Machine-learning estimates, not calculations

Task: estimate the ML-predicted hybrid DFT (HSE06) result for As on O's site next to Zn on Zr's site in monoclinic ZrO2 [P21/c].
Answer: binding energy (positive if they attract) (As_O(+7) + Zn_Zr(0) → As_O–Zn_Zr(+7)) 2.54 eV

Q: What does surrogate hybrid DFT (HSE06) give for Na on Hf's site next to interstitial N in monoclinic HfO2 [P21/c]?
A: The binding energy (positive if they attract) (between neutral defects) is 4.86 eV.

Task: estimate the ML-estimated hybrid DFT (HSE06) result for Te migration by the vacancy mechanism in SiO2 [P3221] (α-quartz, on O's site, paired with a vacancy of O, charge +2).
Answer: migration barrier 4.19 eV

Q: What does estimated hybrid DFT (HSE06) give for substitutional tin on the silicon site next to a vacancy on the nitrogen sublattice (Sn_Si–V_N) in β-trisilicon tetranitride (remark: shallow levels aren't counted)?
A: The transition level below conduction band (0/-1) is 3.05 eV.

Q: What does estimated hybrid DFT (HSE06) give for substitutional carbon on the oxygen site next to a chromium interstitial defect (C_O–Crᵢ) in α-aluminum(III) oxide (remark: shallow levels aren't counted)?
A: The transition level below conduction band (+2/+1) is 5.21 eV.

Task: estimate the ML-predicted hybrid DFT (HSE06) result for substitutional beryllium on the carbon site next to substitutional sulfur on the silicon site (Be_C–S_Si) in 3C-carborundum [F4̄3m].
Answer: binding energy (positive if they attract) (Be_C(-1) + S_Si(+2) → Be_C–S_Si(+1)) 2.78 eV

Q: What does ML-DFT (r2SCAN) give for vacancy-mediated indium diffusion on the silicon sublattice in fluorite-type nickel disilicide?
A: The migration barrier is 1.8 eV.

Q: What does surrogate hybrid DFT (HSE06) give for substitutional chromium next to a vanadium interstitial defect in diamond cubic elemental silicon [Fd3̄m]?
A: The binding energy (positive if they attract) (Fermi level at the valence band's top) is -0.04 eV.

Q: What does ML-DFT (r2SCAN) give for interstitial tantalum diffusion in wurtzite aluminium nitride (charge state +3)?
A: The migration barrier is 1.78 eV.

Q: What does ML-estimated hybrid DFT (HSE06) give for substitutional barium on the gallium site next to substitutional carbon on the arsenic site (Ba_Ga–C_As) in zinc-blende gallium monoarsenide [F4̄3m]?
A: The binding energy (positive if they attract) (Ba_Ga(+1) + C_As(-1) → Ba_Ga–C_As(0)) is 0.82 eV.

Task: estimate the ML-estimated hybrid DFT (HSE06) result for substitutional beryllium on the gallium site next to substitutional tantalum on the gallium site (Be_Ga–Ta_Ga) in wurtzite gallium mononitride [P6₃mc].
Answer: binding energy (positive if they attract) (between neutral defects) 3.23 eV

Task: estimate the ML-estimated DFT (r2SCAN) result for vacancy-mediated selenium diffusion on the nitrogen sublattice in hexagonal boron nitride (charge state +2).
Answer: migration barrier 5.36 eV

Task: estimate the ML-estimated DFT (r2SCAN) result for interstitial palladium diffusion in hexagonal lanthanum sesquioxide (charge state +1).
Answer: migration barrier 0.84 eV

Task: estimate the ML-predicted DFT (r2SCAN) result for interstitial hafnium diffusion in anatase titanium(IV) oxide (charge state +2).
Answer: migration barrier 1.66 eV

Task: estimate the estimated hybrid DFT (HSE06) result for interstitial tungsten diffusion in diamond-cubic carbon (charge state +1).
Answer: migration barrier 3.25 eV

Task: estimate the ML-predicted hybrid DFT (HSE06) result for substitutional gallium on the hafnium site next to interstitial oxygen (Ga_Hf–Oᵢ) in ordered Hf₀.₅Zr₀.₅O₂ [Pc] (compositionally ordered alloy) (remark: shallow levels aren't counted).
Answer: transition level above valence band (-3/-5) 5.36 eV

Task: estimate the ML-predicted hybrid DFT (HSE06) result for As on O's site next to Cd on Ga's site in InGaZnO4 [P2/m] (an ordered alloy) (remark: shallow levels aren't counted).
Answer: transition level above valence band (-1/-2) 2.75 eV

Q: What does ML-predicted hybrid DFT (HSE06) give for substitutional arsenic on the germanium site next to substitutional tungsten on the germanium site (As_Ge–W_Ge) in rutile germanium(IV) oxide [P4₂/mnm]?
A: The binding energy (positive if they attract) (between neutral defects) is 0.75 eV.